## Ti<sub>2</sub>Cu<sub>12</sub>SiSnS<sub>16</sub> [F-43m, No. 216]
ML-r2SCAN results
remark: probably metallic, and in good metals electrons carry most of the heat
lower limit of lattice thermal conductivity: 0.79 W/m·K